tetragonal scandium oxide chloride (ScOCl) (P41212, tetragonal)
functional: ML-DFT (r2SCAN)
r2SCAN high-frequency relative permittivity: 3.72

monoclinic zinc aluminum selenide (ZnAl2Se4) (Pm, monoclinic)
functional: ML-r2SCAN and r2SCAN+rVV10
electronic contribution to the dielectric constant: 5.71

alpha-LiSiON
functional: ML-DFT (r2SCAN)
r2SCAN high-frequency relative permittivity: 3.19

LiBaYSe3 (I4/mcm)
functional: ML-r2SCAN and r2SCAN+rVV10
electronic contribution to the dielectric constant: 5.89

monoclinic SrNi2S4 (P21/m, monoclinic)
functional: ML-hybrid DFT (HSE06)
electronic contribution to the dielectric constant: 7.87

cubic ZnHfF6 (Fm-3m, cubic)
functional: ML-DFT (r2SCAN)
r2SCAN high-frequency relative permittivity: 2.08

antarcticite (CaCl2·6H2O)
functional: ML-r2SCAN and r2SCAN+rVV10
electronic contribution to the dielectric constant: 2.41

tetragonal CaTb2ZnO5 (I-4, tetragonal)
functional: ML-DFT (r2SCAN)
electronic contribution to the dielectric constant: 4.21

rhombohedral Mn7Fe3Cu2Ru3O23 (R3, rhombohedral)
functional: ML-hybrid DFT (HSE06)
electronic contribution to the dielectric constant: 9.4

orthorhombic CsAl(BH4)4 (Fddd, orthorhombic)
functional: ML-hybrid DFT (HSE06)
electronic contribution to the dielectric constant: 2.30

rhombohedral potassium tantalum oxide (KTaO3) (R-3c, rhombohedral)
functional: ML-hybrid DFT (HSE06)
electronic contribution to the dielectric constant: 4.50

rhombohedral YAl(BO3)2 (R-3, rhombohedral)
functional: ML-DFT (r2SCAN)
r2SCAN high-frequency relative permittivity: 3.16

monoclinic Ca2Pb3O8 (C2/m, monoclinic)
functional: ML-HSEsol
electronic contribution to the dielectric constant: 3.99

GaIn3P4 (P-43m)
functional: ML-DFT (r2SCAN)
electronic contribution to the dielectric constant: 9.6

Ge4SiS6 (Cc)
functional: ML-DFT (r2SCAN)
r2SCAN high-frequency relative permittivity: 7.15

triclinic thallium antimony ditelluride (TlSbTe2) (P-1, triclinic)
functional: ML-DFT (r2SCAN)
r2SCAN high-frequency relative permittivity: 21.4

ZnPdF6 (R-3)
functional: ML-hybrid DFT (HSE06)
electronic contribution to the dielectric constant: 3.04

Nb3PuBr7 (R3m)
functional: ML-DFT (r2SCAN)
r2SCAN high-frequency relative permittivity: 7.20

Co7H12C7N8O8 (P-1)
functional: ML-hybrid DFT (HSE06)
electronic contribution to the dielectric constant: 3.07

Mg2AsO4 (I41/amd)
functional: ML-PBEsol+U
electronic contribution to the dielectric constant: 3.37

monoclinic NaSr2Ca2TmO6 (P21/c, monoclinic)
functional: ML-hybrid DFT (HSE06)
electronic contribution to the dielectric constant: 3.33

orthorhombic SeHKN2 (P212121, orthorhombic)
functional: ML-hybrid DFT (HSE06)
electronic contribution to the dielectric constant: 2.91

tetragonal InP2H2F11 (I4/m, tetragonal)
functional: ML-DFT (r2SCAN)
electronic contribution to the dielectric constant: 1.97

LaGd3O6 (P1)
functional: ML-DFT (r2SCAN)
electronic contribution to the dielectric constant: 4.11

monoclinic HgZnP4 (C2, monoclinic)
functional: ML-HSEsol
electronic contribution to the dielectric constant: 10.6

orthorhombic Sr13Nb4O23 (Pba2, orthorhombic)
functional: ML-hybrid DFT (HSE06)
electronic contribution to the dielectric constant: 3.48

monoclinic Li4BiInO6 (C2, monoclinic)
functional: ML-hybrid DFT (HSE06)
electronic contribution to the dielectric constant: 3.77

monoclinic Sr2ScTaS6 (P21/c, monoclinic)
functional: ML-DFT (r2SCAN)
electronic contribution to the dielectric constant: 8.8

triclinic Ca2TiReO6 (P-1, triclinic)
functional: ML-hybrid DFT (HSE06)
electronic contribution to the dielectric constant: 6.24

monoclinic GaTiO3 (C2/m, monoclinic)
functional: ML-hybrid DFT (HSE06)
electronic contribution to the dielectric constant: 4.57

orthorhombic CsGdMgTe3 (Cmcm, orthorhombic)
functional: ML-DFT (r2SCAN)
electronic contribution to the dielectric constant: 5.41

orthorhombic Cs12Rb2W2O25 (Fmm2, orthorhombic)
functional: ML-DFT (r2SCAN)
electronic contribution to the dielectric constant: 2.71